Within ML-HSE, La16.4Mg14.8Si9.8O59 glass (remark: a learned potential made the glass) is found to have a predicted gap with tail states of 5.2 eV.

GeAsSeS glass (atomic ratio Ge:As:Se:S = 5:22:27:46) was studied in ML-r2SCAN+D3 (remark: a learned potential made the glass), where its predicted gap without tail states equals 2.0 eV.

SiTeS glass (atomic ratio Si:Te:S = 11:67:22) was studied in ML-r2SCAN+D3 (remark: a learned potential made the glass), where its predicted gap without tail states equals 1.1 eV.

Si28.9Sc3.1Mg2.8O65.2 glass was studied in ML-HSE (remark: a learned potential made the glass), where its predicted gap with tail states equals 5.8 eV.

Within ML-r²SCAN, Si24.2Sc8.3Al5.3O49.2N13.1 glass (remark: a learned potential made the glass) is found to have a predicted gap with tail states of 3.4 eV.

Si24.6Sc10.5O64.9 glass was studied in ML-r²SCAN (remark: a learned potential made the glass), where its predicted gap with tail states equals 4.3 eV.

Within ML-HSE, Si24.5Y12O56.5N7 glass (remark: a learned potential made the glass) is found to have a predicted gap with tail states of 5.0 eV.

Within ML-r²SCAN, amorphous S43Sr29Mg17Sc11 oxide (remark: a learned potential made the glass) is found to have a predicted gap with tail states of 4.2 eV.